* triclinic Sr5H9C5ClO3 in P-1: ML-r2SCAN+rVV10 shifted to the HSE06 gap photovoltaic efficiency limit of a 0.5 μm film from direct optical transitions 0.3 %
* monoclinic CsBiMo2O8 in P2/c: ML-r2SCAN shifted to the HSE06 gap photovoltaic efficiency limit of a 0.5 μm film from direct optical transitions 0.0 %
* SnBiO2I in Cmcm: ML-r2SCAN shifted to the HSE06 gap photovoltaic efficiency limit of a 0.5 μm film from direct optical transitions 5.6 %
* cubic LiEuAlH6 in F-43m: ML-r2SCAN shifted to the HSE06 gap photovoltaic efficiency limit of a 0.5 μm film from direct optical transitions 16.1 %
* tetragonal Mg3N2 in P42/nmc: ML-r2SCAN shifted to the HSE06 gap photovoltaic efficiency limit of a 0.5 μm film from direct optical transitions 9.6 %
* monoclinic K8Ba2UNb2Se14 in C2/m: ML-r2SCAN+rVV10 shifted to the HSE06 gap photovoltaic efficiency limit of a 0.5 μm film from direct optical transitions 25.4 %
* orthorhombic Rb2LiCaF5 in Cmc21: ML-r2SCAN+rVV10 shifted to the HSE06 gap photovoltaic efficiency limit of a 0.5 μm film from direct optical transitions 0.0 %
* K2NaGaAs2 in Ibam: ML-r2SCAN+rVV10 shifted to the HSE06 gap photovoltaic efficiency limit of a 0.5 μm film from direct optical transitions 24.2 %
* orthorhombic Mg2(BO3)F in Pnma: ML-r2SCAN shifted to the HSE06 gap with spin–orbit coupling photovoltaic efficiency limit of a 0.5 μm film from direct optical transitions 0.0 %
* tetragonal K2PtH2 in I4/mmm: ML-r2SCAN+rVV10 shifted to the HSE06 gap photovoltaic efficiency limit of a 0.5 μm film from direct optical transitions 20.4 %
* Li2Tb2Fe3SeO10 in P-31c: ML-r2SCAN+U shifted to the HSE06 gap photovoltaic efficiency limit of a 0.5 μm film from direct optical transitions 7.0 %
* triclinic Y2Ti2O7(TeO3)2 in P-1: ML-r2SCAN shifted to the HSE06 gap photovoltaic efficiency limit of a 0.5 μm film from direct optical transitions 0.0 %
* monoclinic C12H11FN2O8 in C2/c: ML-r2SCAN+rVV10 shifted to the HSE06 gap photovoltaic efficiency limit of a 0.5 μm film from direct optical transitions 0.0 %
* trigonal Ca4Ta2O9 in P-3c1: ML-r2SCAN+U shifted to the HSE06 gap photovoltaic efficiency limit of a 0.5 μm film from direct optical transitions 0.0 %
* tetragonal CsRbPbI4 in I4mm: ML-r2SCAN shifted to the HSE06 gap with spin–orbit coupling photovoltaic efficiency limit of a 0.5 μm film from direct optical transitions 27.9 %
* CdHfN2 in I-42d: ML-r2SCAN+rVV10 shifted to the HSE06 gap photovoltaic efficiency limit of a 0.5 μm film from direct optical transitions 2.9 %
* SrCaY4O8 in Cmcm: ML-r2SCAN shifted to the HSE06 gap photovoltaic efficiency limit of a 0.5 μm film from direct optical transitions 0.1 %
* MgGeB2O6 in C2/c: ML-r2SCAN shifted to the HSE06 gap photovoltaic efficiency limit of a 0.5 μm film from direct optical transitions 0.1 %
* monoclinic Y2MnF8 in C2/m: ML-r2SCAN+U shifted to the HSE06 gap photovoltaic efficiency limit of a 0.5 μm film from direct optical transitions 0.0 %
* orthorhombic MgFeRuF12 in C2221: ML-r2SCAN+U shifted to the HSE06 gap photovoltaic efficiency limit of a 0.5 μm film from direct optical transitions 7.5 %
* rhombohedral Ca6S5O15 in R32: ML-r2SCAN shifted to the HSE06 gap photovoltaic efficiency limit of a 0.5 μm film from direct optical transitions 0.0 %
* RbCaBr3 in Pnma: ML-r2SCAN shifted to the HSE06 gap with spin–orbit coupling photovoltaic efficiency limit of a 0.5 μm film from direct optical transitions 0.0 %
* monoclinic ZnSnSbP in Cc: ML-r2SCAN shifted to the HSE06 gap photovoltaic efficiency limit of a 0.5 μm film from direct optical transitions 24.2 %
* orthorhombic K7TaAs4 in Pmn21: ML-r2SCAN+rVV10 shifted to the HSE06 gap photovoltaic efficiency limit of a 0.5 μm film from direct optical transitions 22.5 %